| Crystal | Theory | Remark | Schottky barrier to the conduction band [eV] |
|---|---|---|---|
| α-Ga2O3 (0001)/YPd3 interface | ML-r2SCAN with HSE06 band edges | this method failed a lab check | 0.48 |
| CoZn13 on SiGe(001) | ML-r2SCAN with HSE06 band edges | this method failed a lab check | 0.70 |
| SiGe (110)/Ni2Si interface | ML-r2SCAN with HSE06 band edges | this method failed a lab check | 0.64 |
| PdSn4 on AlSb(110) | ML-r2SCAN with HSE06 band edges | this method failed a lab check | 1.02 |
| NbIr on ZnO(10-10) | ML-r2SCAN with HSE06 band edges | this method failed a lab check | -0.15 |
| Ti2Ga3 on Si(110), with segregated Ge | ML-r2SCAN with HSE06 band edges | this method failed a lab check | 0.36 |
| Nb3Sn on c-BN(110) | ML-r2SCAN with HSE06 band edges | this method failed a lab check | 3.04 |
| ErAs on Si(111), with segregated Ir | ML-r2SCAN with HSE06 band edges | this method failed a lab check; 4f levels left out | 0.46 |